Estimates, from a fitted model

Columns: ML-estimated bulk modulus [GPa]; ML-estimated Debye temperature [kelvin]
Bi₃MoC₃O₁₁F₅: 41.8 272
Ni₂Mo₃C₀.₂₁N₀.₇₉: 341 519
BaF₇ISc₂: 43.0 279
Mg₂SiSe₄: 51 283
W₁.₂Zr₀.₈N₃: 291 512
HfRuAl: 169 323
LaNiGe₃: 96 305
Al(BO₂)₃: 115 842
Te22Nb: 23.4 151
H₈C₅Te₂: 10.0 203
K₂Sb: 15.8 174
Pt₀.₉₈Au₀.₀₂: 288 237
MoZrInC: 159 397
HoP₄: 72 376
Pd2W3N: 346 360
Mg₃WS₆: 54 312
Ta₃CrO₉: 174 459
Cr₁.₀₂Gd₁.₀₂Se₃: 81 267
DyZnO3: 161 411
Eu2MgSb2: 40.4 210
Mn₀.₈Zn₀.₂O (Fm3̄m, cubic): 148 493
Rb2La2Pb3O10 (I4/mmm): 96 318
CaTi₂N₂O₂ (R3c, rhombohedral): 168 612
Mg₀.₉Mn₀.₁Cr₂O₄: 194 629
FeRuO₄: 211 559
ZrC₀.₃₈₄Ta₀.₅₇₆: 142 267
Ta₀.₆₃Al₀.₃₇B: 252 572
HfSi0.2Ge0.8O4: 246 536
Ru₀.₉₂Pd₀.₀₈: 303 510
Si₂₂Re: 103 543
BaPdWO₆: 86 300
Ge₄TeS₃: 37.5 231